Values estimated by a neural network (not simulated directly).

Calculations on amorphous Te0.36Sb0.27Se0.23As0.14 with ML-r2SCAN+D3 (remark: a learned potential made the glass) yield a predicted gap without tail states of 1.1 eV. With ML-r2SCAN+D3, we obtain for amorphous Se0.75Si0.15S0.1 (remark: a learned potential made the glass) a predicted gap without tail states of 1.9 eV. With ML-r2SCAN, we obtain for amorphous Al58Sb42 oxynitride with 17% N (remark: a learned potential made the glass) a predicted gap with tail states of 2.5 eV. With ML-r2SCAN+D3, we obtain for amorphous Te0.65Si0.23Se0.12 (remark: a learned potential made the glass) a predicted gap without tail states of 1.3 eV. Calculations on amorphous Si92Cu8 oxynitride with 26% N with ML-HSE06 (remark: a learned potential made the glass) yield a predicted gap with tail states of 4.0 eV. Calculations on amorphous Si0.93Sc0.07O1.96 with ML-r2SCAN (remark: a learned potential made the glass) yield a predicted gap with tail states of 5.0 eV. Calculations on As₂₅Ge₁₄S₃₄Se₂₇ glass with ML-HSE06 (remark: a learned potential made the glass) yield a predicted gap without tail states of 2.6 eV. With ML-HSE06, we obtain for amorphous Ta0.46La0.29Al0.23Si0.02O1.97 (remark: a learned potential made the glass) a predicted gap with tail states of 5.1 eV. Calculations on AlSiOxNy glass (Al:Si = 60:40, O:N = 80:20) with ML-HSE06 (remark: a learned potential made the glass) yield a predicted gap with tail states of 4.5 eV. Calculations on amorphous Ta0.83Y0.17O2.33 with ML-r2SCAN (remark: a learned potential made the glass) yield a predicted gap with tail states of 3.6 eV. With ML-HSE06, we obtain for amorphous La50Si50 oxynitride with 40% N (remark: a learned potential made the glass) a predicted gap with tail states of 4.0 eV. Calculations on amorphous Si72Mg24Y4 oxide with ML-HSE06 (remark: a learned potential made the glass) yield a predicted gap with tail states of 5.6 eV. Calculations on amorphous Te0.65As0.18Ga0.17 with ML-HSE06 (remark: a learned potential made the glass) yield a predicted gap without tail states of 1.3 eV. Calculations on amorphous Si49Sr32Y19 oxide with ML-r2SCAN (remark: a learned potential made the glass) yield a predicted gap with tail states of 4.4 eV. Calculations on amorphous As0.59S0.33Ga0.08 with ML-HSE06 (remark: a learned potential made the glass) yield a predicted gap without tail states of 1.9 eV. With ML-r2SCAN+D3, we obtain for amorphous S0.64As0.24Sb0.12 (remark: a learned potential made the glass) a predicted gap without tail states of 1.9 eV. With ML-r2SCAN, we obtain for amorphous Si0.45Al0.43Mg0.12O1.66 (remark: a learned potential made the glass) a predicted gap with tail states of 4.4 eV. Calculations on amorphous silicon aluminum oxynitride (Si0.55Al0.45O1.08N0.463) with ML-r2SCAN (remark: a learned potential made the glass) yield a predicted gap with tail states of 3.6 eV. Calculations on amorphous Se0.39Ge0.27Si0.16S0.13Sb0.05 with ML-HSE06 (remark: a learned potential made the glass) yield a predicted gap without tail states of 2.1 eV. With ML-HSE06, we obtain for amorphous Ge36As11Sb16Te31Se6 (remark: a learned potential made the glass) a predicted gap without tail states of 1.3 eV. Calculations on amorphous Si0.84Sr0.1Mg0.06O1.84 with ML-r2SCAN (remark: a learned potential made the glass) yield a predicted gap with tail states of 4.5 eV. Calculations on amorphous Y0.68Al0.23Si0.09O1.54 with ML-HSE06 (remark: a learned potential made the glass) yield a predicted gap with tail states of 5.1 eV. Calculations on amorphous Ti0.5Si0.43La0.07O1.96 with ML-HSE06 (remark: a learned potential made the glass) yield a predicted gap with tail states of 4.4 eV. Calculations on amorphous Ta0.47Sr0.35Al0.14Mg0.04O1.78 with ML-HSE06 (remark: a learned potential made the glass) yield a predicted gap with tail states of 5.0 eV.